Estimated by a model fitted to DFT

[ML-predicted hybrid DFT (HSE06)] diamond (C), defect pair of a lithium interstitial defect and a substitutional antimony dopant: binding energy E_b (positive if bound) for Fermi energy at the valence band edge = -0.72 eV
[ML-estimated hybrid DFT (HSE06)] diamond-cubic Ge (space group Fd-3m), Zn on Ge's site next to interstitial K: binding energy E_b (positive if bound) for Fermi energy at the conduction band edge = 0.71 eV
[estimated hybrid DFT (HSE06)] bixbyite O₃Sc₂, defect pair of an oxygen interstitial and a sulfur-for-oxygen substitution (remark: shallow levels aren't counted): (0/2+) charge transition level above the VBM = 2.56 eV
[estimated hybrid DFT (HSE06)] alpha-Al₂O₃, defect pair of a fluorine interstitial defect and a selenium-for-oxygen substitution: binding energy E_b (positive if bound) for (Se_O–Fᵢ)⁺ formed from Se_O⁺ + Fᵢ⁰ = 1.94 eV
[ML-predicted hybrid DFT (HSE06)] quartz (O₂Si) (space group #154), defect pair of a potassium interstitial defect and a zinc-for-silicon substitution (remark: shallow levels aren't counted): (0/+) charge transition level above the VBM = 1.08 eV
[ML-hybrid DFT (HSE06)] wurtzite OZn (space group #186), defect pair of a zinc interstitial and a nickel-for-zinc substitution: binding energy E_b (positive if bound) for (Ni_Zn–Znᵢ)²⁺ formed from Ni_Zn⁰ + Znᵢ²⁺ = 0.29 eV
[estimated hybrid DFT (HSE06)] alpha-OSn (space group #129), defect pair of a vanadium interstitial defect and a chlorine interstitial defect: binding energy E_b (positive if bound) for Fermi energy at mid-gap = 0.91 eV
[ML-hybrid DFT (HSE06)] diamond cubic Si (space group #227), defect pair of a substitutional scandium dopant and a substitutional nitrogen dopant (remark: shallow levels aren't counted): (-/0) charge transition level above the VBM = 1.03 eV